AlGaP (Al fraction 0.875)/AlGaP (Al fraction 0.3125) interface, strained to GaP (001)
functional: ML-HSE06 + SOC
remark: this method failed a lab check
VBM of Al0.875Ga0.125P relative to Al0.3125Ga0.6875P: -0.34 eV

AlAs0.5P0.3125Sb0.1875/Al0.75Ga0.25As0.875P0.125 on GaAs(110)
functional: ML-HSE06 + SOC
remark: this method failed a lab check
VBM of AlAs0.5P0.3125Sb0.1875 relative to Al0.75Ga0.25As0.875P0.125: 0.18 eV

AlSb/InGaSb (In fraction 0.125) interface, strained to GaSb (001)
functional: ML-HSE06 + SOC
remark: this method failed a lab check
VBM of AlSb relative to In0.125Ga0.875Sb: -0.49 eV

AlAsP (P fraction 0.5625)/AlAsP (P fraction 0.125) interface, strained to GaAs (001)
functional: ML-HSE06 + SOC
remark: this method failed a lab check
VBM of AlAs0.4375P0.5625 relative to AlAs0.875P0.125: -0.14 eV